# A fitted model's guesses for known or invented materials (not first-principles results)

Ca₃GeO (011) [Imma] covered by PdF₄ (110) [Fdd2]; ML-r²SCAN+rVV10 with HSE06 band edges; valence offset (film less substrate): -2.16 eV
ZnAs₂ (010) [P2₁/c] covered by SrTiO₃ (100) [Pm-3m]; ML-r²SCAN+rVV10 with HSE06 band edges; valence offset (film less substrate): -2.42 eV
GeS (001) [Pnma] covered by PrOI (001) [P4/nmm]; ML-r²SCAN+rVV10 with HSE06 band edges (remark: 4f levels left out); valence offset (film less substrate): -1.79 eV
AlS (0001) [P-6m2] covered by GaP (111)B [F-43m]; ML-r²SCAN+rVV10 with HSE06 band edges; valence offset (film less substrate): 1.59 eV
SrIn₂P₂ (10-10) [P6₃/mmc] covered by CsS (101) [Immm]; ML-r²SCAN+rVV10 with HSE06 band edges; valence offset (film less substrate): -2.26 eV
SrMgF₄ (010) [Cmc2₁] covered by TlBr (110) [Pm-3m]; ML-r²SCAN+rVV10 with HSE06 band edges; valence offset (film less substrate): 4.42 eV
Mg₂Sn (110) [Fm-3m] covered by InGaP₂ (100) [P-4m2] [zincblende (110)]; ML-r²SCAN+rVV10 with HSE06 band edges; valence offset (film less substrate): -0.99 eV
Fm-3m BaS(100) on P63/mmc InSe(0001); ML-r²SCAN+rVV10 with HSE06 band edges; valence offset (film less substrate): 0.51 eV
Zn₃Mo₂O₉ (001) [P2₁/m] covered by CaIn₂P₂ (0001) [P6₃/mmc]; ML-r²SCAN+rVV10 with HSE06 band edges; valence offset (film less substrate): 3.06 eV
Sc₂O₃ (110) [Ia-3] covered by PrN (100) [Fm-3m]; ML-r²SCAN+rVV10 with HSE06 band edges (remark: 4f levels left out); valence offset (film less substrate): 2.75 eV
ScNbO₄ (110) [P2/c] covered by GaF₃ (01-12) [R-3c]; ML-r²SCAN+rVV10 with HSE06 band edges; valence offset (film less substrate): -2.70 eV
CuGaS₂ (110) [I-42d] covered by SiO₂ (10-10) [P3₂21]; ML-r²SCAN+rVV10 with HSE06 band edges; valence offset (film less substrate): -3.22 eV
YOF (01-12) [R-3m] covered by LiC (101) [Immm]; ML-r²SCAN+rVV10 with HSE06 band edges; valence offset (film less substrate): 1.08 eV
F-43m GaN(110) on I4/mmm Ba2ZrO4(110); ML-r²SCAN+rVV10 with HSE06 band edges; valence offset (film less substrate): 0.99 eV
MoO₃ (100) [Pnma] covered by LiCl (100) [Fm-3m]; ML-r²SCAN+rVV10 with HSE06 band edges; valence offset (film less substrate): 1.85 eV
HfPdSn (110) [F-43m] covered by Zn₂SnO₄ (010) [Imma] [spinel (110)]; ML-r²SCAN+rVV10 with HSE06 band edges; valence offset (film less substrate): -2.48 eV
P63/mmc Al5C3N(0001) on F-43m InSb(110); ML-r²SCAN+rVV10 with HSE06 band edges; valence offset (film less substrate): -0.77 eV
AlN (0001)B [P6₃mc] covered by Si (100) [Fd-3m], fit 2; ML-r²SCAN+rVV10 with HSE06 band edges; valence offset (film less substrate): 3.39 eV
Y₆WO₁₂ (10-11) [R-3] covered by BeF₂ (10-11) [P3₁21]; ML-r²SCAN+rVV10 with HSE06 band edges; valence offset (film less substrate): -3.75 eV
CuGaSe₂ (110) [I-42d] covered by RhF₃ (01-12) [R-3c]; ML-r²SCAN+rVV10 with HSE06 band edges; valence offset (film less substrate): -1.26 eV
Pa-3 PtAs2(100) on Fm-3m BaS(100); ML-r²SCAN+rVV10 with HSE06 band edges; valence offset (film less substrate): 1.39 eV
NaCl (100) [Fm-3m] covered by RbYS₂ (0001) [R-3m]; ML-r²SCAN+rVV10 with HSE06 band edges; valence offset (film less substrate): 4.98 eV
Ge₂ON₂ (100) [Cmc2₁] covered by SnO₂ (100) [P4₂/mnm]; ML-r²SCAN+rVV10 with HSE06 band edges; valence offset (film less substrate): -0.84 eV
F-43m BAs(110) on Amm2 BaTiO3(100); ML-r²SCAN+rVV10 with HSE06 band edges; valence offset (film less substrate): 2.54 eV